# Estimates from a network trained on simulations (not simulated directly)

[ML-r2SCAN+U and HSE06] Ru₂CaS₆ [C2/m, monoclinic]: highest polar longitudinal frequency = 450 cm-1
[ML-HSE06+D3] P2C9N3 [R-3m]: magnetic moment = 0.00 μB/atom
[ML-r2SCAN] RhPt₂Ni₂Fe₃ [Cm, monoclinic]: highest plasma frequency = 5.1 eV
[ML-r2SCAN] Mo₂LaO₇F [P2/c, monoclinic]: mean longitudinal polar phonon = 54 meV
[ML-r2SCAN] Ru₃FeNi₄ [P4/mmm, tetragonal]: elastic constant (C66) = 149 GPa
[ML-r2SCAN] Zn2Ga3Mg [Cmmm]: absorption of a small sphere in water (400 to 700 nm) = 4.0 μm²/μm³
[ML-r2SCAN] CuIrZr₄ [P4/mmm, tetragonal]: sunlight absorbed by an opaque piece = 39 %
[ML-r2SCAN] ordered Sr₀.₅Ca₀.₅S [I4₁/amd, tetragonal], for T = 300 K: lattice thermal conductivity in 100 nm grains = 5 W/(m K)
[ML-r2SCAN] HfGaMg₄ [Amm2, orthorhombic]: least unscreened plasma energy over polarisations = 3.4 eV
[ML-r2SCAN+rVV10 with HSE06 band edges] Cd₇Rb₇SbAs₈ [Aea2, orthorhombic], V(Rb) center, at the defect's most favorable μ limit (remark: further charges may be stable): formation energy with Fermi level at valence band top (charge -1) = 0.8 eV
[ML-r2SCAN] Ba8PtAs2 [C2/m]: rms Fermi velocity = 2.2 ×10⁵ m/s
[ML-r2SCAN] LaNdAgAl [F-43m]: sunlight absorbed by an opaque piece = 43 %